Neural-network predictions for possibly hypothetical materials (not first-principles results).

ML-r2SCAN run on AlPdRhZn [P4mm] finished: estimated energy band gap = 0.00 eV
ML-r2SCAN run on Ba3Fe2O10P [P-3m1] finished: elastic shear modulus = 50 GPa